ML-r2SCAN predicts that Sr₃ZnSn₄O₁₂ in Pm has an elastic modulus c11 of 274 GPa.
ML-r2SCAN predicts that Mo₃GaSi₅ in Fdd2 has an elastic modulus c11 of 428 GPa.
ML-r2SCAN gives Zn₃In₄Pt₂ in Ccce an elastic modulus c11 of 133 GPa.
ML-r2SCAN gives Y₂TaNb₅P₆Ir₂Pd₂ in C2 an elastic modulus c11 of 276 GPa.
ML-r2SCAN+rVV10 gives PN4H8Cl in P4/nbm an elastic modulus c11 of 31 GPa.
ML-r2SCAN gives Ba₂ZrSiO₆ in Fm3̄m an elastic modulus c11 of 287 GPa.
ML-r2SCAN gives HfWNi2B2 in Imm2 an elastic modulus c11 of 480 GPa.
ML-r2SCAN gives VNiPt₆ in P4/mmm an elastic modulus c11 of 359 GPa.
ML-r2SCAN predicts that ScNiIn₂ in I4/mmm has an elastic modulus c11 of 141 GPa.
ML-r2SCAN gives Ga7Al in Fm-3m an elastic modulus c11 of 77 GPa.
ML-r2SCAN predicts that Hf₂PtAl₃ in R3̄m has an elastic modulus c11 of 285 GPa.
ML-r2SCAN predicts that SrAg₂As₂O₇ in P3̄m1 has an elastic modulus c11 of 110 GPa.
ML-r2SCAN+U predicts that Sc₂FeF₈ in P1̄ has an elastic modulus c11 of 156 GPa.
ML-r2SCAN+U gives CuGa₂O₄ in Imma an elastic modulus c11 of 333 GPa.
ML-r2SCAN predicts that HfVRh₆ in P4/mmm has an elastic modulus c11 of 446 GPa.
ML-r2SCAN predicts that Sc₆Cu₆P₁₇ in I4̄3m has an elastic modulus c11 of 182 GPa.
ML-r2SCAN predicts that Y₄InCo₂Si₄ in Pmmm has an elastic modulus c11 of 176 GPa.
ML-r2SCAN predicts that Fe₅Bi₂ in C2/m has an elastic modulus c11 of 118 GPa.
ML-r2SCAN predicts that HgCaO2 in R-3m has an elastic modulus c11 of 103 GPa.
ML-r2SCAN+rVV10 gives Cs2BiInBr6 in P21/c an elastic modulus c11 of 25 GPa.
ML-r2SCAN predicts that CuTiTaS₄ in Imma has an elastic modulus c11 of 160 GPa.
ML-r2SCAN gives La₃Nd₄Mg₅Ga₁₅ in P6₃/mmc an elastic modulus c11 of 137 GPa.
ML-r2SCAN+U predicts that SnW₃(ClO₄)₆ in P1 has an elastic modulus c11 of 52 GPa.
ML-r2SCAN predicts that LaAuRh in Pnma has an elastic modulus c11 of 134 GPa.